Estimates, from a fitted model

Each compound, then its ML-estimated Debye temperature [K]
LaAl3Ge is 351
P6/mmm LaRh3P2 is 367
trigonal Pb2Ca5O6 (P-31m, No. 162) is 358
CoFe2Ge2 is 377
Y2Hf3Pt6 is 227
GaNa3As2 is 255
BaPdGe2.91Si0.09 is 275
N2H8KCrF6 is 382